Surrogate-model predictions

crystal, system, theory, pair binding energy (Cl_i(0) + Mn_i(0) → Cl_i–Mn_i(0)) [eV]
Si-I, first-neighbour pair formed by one Cl atom in an interstitial position and the Mn interstitial, estimated HSE06, 1.31